Machine-learning estimates, not calculations

Crystal & Space group & System & Method & Remark & Result \\
\hline
3C-SiC & - & nearest-neighbor pair of In in place of one C atom and Be on the Si site & ML-predicted HSE06 & shallow levels aren't counted & transition level above valence band (0/-1) 1.36 eV \\
θ-Al2O3 & - & nearest-neighbour configuration of the Mn_Al substitutional defect and substitutional Mo on the Al site & estimated HSE06 & - & binding energy with the Fermi level at the valence band's top -2.12 eV \\
wurtzite GaN & P63mc & F in place of one N atom next to interstitial Na & ML-estimated HSE06 & shallow levels aren't counted & position of the +3/+1 level above the VBM 1.96 eV \\
germanium & - & Be interstitial directly beside one Si atom in place of a host Ge atom & ML-HSE06 & - & energy gain upon Si_Ge(0) + Be_i(+2) → Si_Ge–Be_i(+2) -0.03 eV \\
zinc-blende ZnS & - & B_Zn-C_S pair & surrogate HSE06 & - & binding energy for B_Zn(+1) + C_S(+1) → B_Zn–C_S(+2) 0.56 eV \\
m-HfO2 & - & As_Hf-N_O complex & estimated HSE06 & - & association energy for As_Hf(+1) + N_O(-1) → As_Hf–N_O(0) 1.21 eV \\
cubic BAs & F-43m & Al on B's site next to Be on B's site & ML-predicted HSE06 & - & fixed-charge binding energy (q = -1) -0.03 eV \\
Hf0.5Zr0.5O2 in hafnia's polar orthorhombic form, with Hf and Zr in alternate (001) planes & - & nearest-neighbour configuration of a single Fe interstitial and one O atom in an interstitial position & estimated HSE06 & - & complex binding energy with E_F at mid-gap 0.94 eV \\
rock-salt ZrN & - & Cu_N–V_N pair & surrogate r2SCAN & - & migration barrier 3.61 eV \\
rutile SnO2 & - & Nb_int(+5) & surrogate HSE06 & - & rate-limiting migration barrier 1.16 eV \\
beta-Ga2O3 & C2/m & Li in place of one Ga atom next to a Ga_i interstitial & surrogate HSE06 & shallow levels aren't counted & +2/+1 thermodynamic level (from VBM) 0.72 eV \\
diamond cubic Si & - & Sb at a site normally held by Si directly beside substitutional Ag on the Si site & ML-predicted HSE06 & shallow levels aren't counted & transition level below conduction band (0/-1) 0.35 eV \\